Properties predicted by machine learning (not calculations):

Ag40Ni15Ga (space group P1)
functional: ML-r²SCAN
mean atomic volume: 15.3 Å³/atom